Ni2AuO2F (R-3m) / ML-HSE06 / estimated band gap E_g: 1.84 eV
Mg4Zn2As2Te3 (R-3m) / ML-r2SCAN+rVV10 / hole effective mass: 0.58 m₀